Values estimated by a neural network for known or invented materials

Compound; Space group; Theory; Elastic modulus c13 [GPa]
monoclinic Sn2Pd8Se; #12; ML-r²SCAN; 111
orthorhombic ScSeAs; #63; ML-r2SCAN+rVV10; 49
triclinic AlInLiSbO6; #2; ML-r2SCAN+rVV10; 84
orthorhombic Hg3TeSe2; #43; ML-r2SCAN+rVV10; 39
tetragonal Zn5CoCa3; #140; ML-r2SCAN+U; 34
triclinic ZrCrAgS4; #2; ML-r2SCAN and PBEsol+U; 37
monoclinic LaCrPoBi2O9; #6; ML-r²SCAN; 64
tetragonal Zn2Th2Hf2S7O31; #83; ML-r2SCAN+rVV10 and r2SCAN; 58